Estimates from a network trained on simulations for known or invented materials:

ML-r2SCAN+rVV10 gives the (20-25) surface of Sc3GaN4 in R3m an IP of 4.00 eV.